Properties predicted by machine learning for possibly hypothetical materials (not first-principles results)

According to ML-r²SCAN+rVV10, SrCaTe2 (strontium calcium telluride) in No. 194 has a bulk modulus K of 38.6 GPa.
At the ML-r²SCAN+rVV10 level, platinum (111)/1L-BiOI shows an unrelaxed W_sep of 0.61 J m-2.
According to ML-r²SCAN+rVV10, scandium dissolved at low concentration in tin in No. 166 has an enthalpy of solution from the pure element of 0.03 eV.
At the ML-HSE level, TaIr4Ge (tantalum iridium germanide) in No. 8 shows a predicted E_gap of 0.00 eV.